According to ML-r2SCAN+U, CdLaNaO6W [P21] (temp. 300 K) has a κ_lat without phonon-isotope scattering of 2.2 W/(m·K).
According to ML-HSE, the Se_Cd defect in CdMg2Se3 [Fdd2] (remark: further charges may be stable) has a transition level ε(1+/0) measured from the VBM of 0.8 eV.
At the ML-r²SCAN level, the interface between Re3W and a-ZrO2 (remark: a learned potential made the glass; this method failed a lab check) shows an eWF of 4.2 eV.
At the ML-r²SCAN level, an AgAuZn(013) slab [Imm2] shows an E_surf of 1.0 J m-2.